K2GeF6 (C2/c), at 300 K; ML-r²SCAN; lattice thermal conductivity κ_l in the absence of isotopic disorder 0.9 W m-1 K-1
Pm-3m AuZn(100) on I-42d CaGeN2(001); ML-r²SCAN+rVV10 (remark: this method failed a lab check); ideal work of separation (W_sep) 2.4 J m-2
hexagonal Hf(10-10)/rhombohedral CaSnF6(01-12); ML-r²SCAN+rVV10 with HSE06 band edges (remark: this method failed a lab check); n-type barrier height 0.7 eV
BaCo2Si2 (I4/mmm); ML-r²SCAN; orientation-averaged linear expansion coefficient α(300 K) 10 ppm/°C
junction between AlAs1−xPx (x = 0.5) and InxGa1−xAs (x = 0.5625), pseudomorphic on InP(001); ML-HSE06 + spin-orbit coupling (remark: this method failed a lab check); barrier height for electrons going from AlAs0.5P0.5 to In0.5625Ga0.4375As -0.4 eV
Ca5Zn2P3 (Cc); ML-GW (G0W0@r²SCAN); estimated E_g 0.5 eV
CeZnIn(11-24) slab (P63/mmc); ML-r²SCAN; work function φ 3.4 eV
Pd2MnZn (Fm-3m); ML-r²SCAN; bare plasma frequency ω_pl 6.0 eV
Ge6MgAl(201) slab (Pm-3); ML-r²SCAN; surface formation energy 0.7 J m-2
Ca(BrO3)2·H2O(100) slab (P21/c); ML-r²SCAN; valence band maximum below the vacuum level 7.4 eV
P63/mmc Cr2AlC(0001) on P21/c La2SiO5(100); ML-r²SCAN+rVV10 with HSE06 band edges (remark: this method failed a lab check); n-type barrier height 2.0 eV
amorphous SiO2/HfO2 interface modified by a layer of thallium oxide; ML-r²SCAN (remark: a learned potential made the glass; this method failed a lab check; the HfO2 is largely crystalline); V_t shift -1.16 V
junction between InxGa1−xAs (x = 0.1875) and Al0.75Ga0.25P0.875Sb0.125, pseudomorphic on In0.0625Al0.9375As(001); ML-HSE06 + spin-orbit coupling (remark: this method failed a lab check); barrier height for electrons going from In0.1875Ga0.8125As to Al0.75Ga0.25P0.875Sb0.125 0.1 eV
amorphous SiO2/HfO2 interface modified by an oxide layer of 75 at.% La and 25 at.% Lu on a cation basis; ML-r²SCAN (remark: a learned potential made the glass; this method failed a lab check; the HfO2 is largely crystalline); V_t shift -0.54 V
YLuAl6O12(10-11) slab (P-31m), from the bulk band edges; ML-r²SCAN; valence band maximum below the vacuum level 7.1 eV
Bi2OS2 (P4/nmm), Sb dopant on an O site; ML-DD-RSH-CAM (remark: further charges may be stable); charge-state transition level (+/0) referenced to the VBM 0.8 eV
Ag2MgSiO4 (Pc), N dopant on an O site; an ML model of the study of a defect (r²SCAN, against HSE06's band edges) (remark: further charges may be stable); defect formation energy at mid-gap under the most favorable growth conditions 4.3 eV
BHf2Te4 (C2/m); ML-r²SCAN; estimated E_g 0.0 eV
ordered W0.5Mo0.5SeS(101) slab (Pm); ML-r²SCAN; surface formation energy 0.9 J m-2
Nb5Pd6 (P42/mnm); ML-r²SCAN; electrical resistivity at 300 K 53 μΩ cm
a-Ge2Nb2O9 on GaN; ML-r²SCAN with hybrid band edges (remark: a learned potential made the glass; this method failed a lab check); barrier height for electrons going from GaN to Ge2Nb2O9 1.1 eV
Pd2B/In2AsP(001) metal-semiconductor junction; ML-r²SCAN; specific interface energy γ_i 0.5 J m-2
glassy 33.8Ta2O5-46.2SiO2-20La2O3 (mol%); an ML model of a learned potential; mass per unit volume 5.8 g/cm^3
UAsS (P4/nmm); ML-r²SCAN; electrical resistivity at 300 K 34 μΩ cm
VTe2/monolayer GaS junction; ML-r²SCAN+rVV10; unrelaxed separation energy per unit area 0.3 J m-2
amorphous Si15Ge7As4S74; ML-r²SCAN with HSE06's shift (remark: a learned potential made the glass; this method failed a lab check); estimated Tauc bandgap E_g 2.5 eV
Sr2YBiO6 (C2/m); ML-r²SCAN; hole effective mass 2.8 m₀
Sc4RuAl (C2/c); ML-r²SCAN; elastic shear modulus 28 GPa
LaSrPd6 (P4/mmm); ML-r²SCAN; formation enthalpy -0.6 eV/atom
ScIrOs2(110) slab (Fm-3m); ML-r²SCAN; work function φ 4.4 eV
CdCoAsSe(01-18) slab (R3m); ML-r²SCAN; valence band maximum below the vacuum level 5.1 eV
Sc3Cu2Ga (P4/mmm), Ga and Cu on each other's sites, charge: 0; ML-r²SCAN; formation energy of a pair of neighbouring anti-site defects 0.1 eV